Machine-learning estimates, not calculations

orthorhombic ZrGe2(010) deposited on cubic GaAs(100) by ML-estimated r2SCAN+rVV10 (remark: this method failed a lab check: work of separation) → interface separation energy 1.72 J m-2